These calculated values have been blurred a little, so none is exact

Y at a Zr site next to a vacant O site in Hf0.5Zr0.5O2 in hafnia's polar orthorhombic form, with Hf and Zr in alternate (001) planes was studied in approximate HSE06, where its energy of the +2/+1 transition below the conduction band bottom equals 5.45 eV.
Si on the Sc sublattice and the O vacancy on neighbouring sites in bixbyite Sc2O3 was studied in approximate HSE06, where its +2/+1 level below the conduction band minimum equals 1.2 eV.